# Properties predicted by machine learning for materials that may not exist (not first-principles results)

[ML-r2SCAN+rVV10] orthorhombic Rb₂P₃(111)/L12 NbIr₃(111) interface (remark: this method failed a lab check): work of separation (WoS) = 1.67 J m⁻²
[ML-r2SCAN+rVV10] Cu₂VGeTe₄ [I4₁/amd, No. 141]: bulk elastic modulus = 62 GPa